Q: What does ML-r²SCAN, quasi-harmonic to first order give for Y2Al15SnPt (R-3m)?
A: The average linear CTE at 300 K (r2SCAN) is 14.3 10⁻⁶/K.

Task: estimate the ML-r²SCAN, quasi-harmonic to first order result for GaV2Pd (P4/nmm).
Answer: average linear CTE at 300 K (r2SCAN) 12.1 10⁻⁶/K

Task: estimate the ML-r²SCAN, quasi-harmonic to first order result for AlBiO4 (P2_1/c).
Answer: average linear CTE at 300 K (r2SCAN) 5.9 10⁻⁶/K

Task: estimate the ML-r²SCAN result for Mg3RhGa (Pmmn).
Answer: α_V/3 at 300 K 16.5 10⁻⁶/K

Task: estimate the ML-r²SCAN, quasi-harmonic to first order result for LiBa3TaO6 (R-3c).
Answer: average linear CTE at 300 K (r2SCAN) 16.2 10⁻⁶/K

Q: What does ML-r²SCAN, quasi-harmonic to first order give for FeAs (iron arsenide) (P4/ncc)?
A: The average linear CTE at 300 K (r2SCAN) is 11.7 10⁻⁶/K.

Task: estimate the ML-r²SCAN, quasi-harmonic to first order result for Ca2GeP2 (P21/c).
Answer: average linear CTE at 300 K (r2SCAN) 12.8 10⁻⁶/K

Task: estimate the ML-r²SCAN, quasi-harmonic to first order result for Cs8GeTe13 (P21/c).
Answer: average linear CTE at 300 K (r2SCAN) 29.3 10⁻⁶/K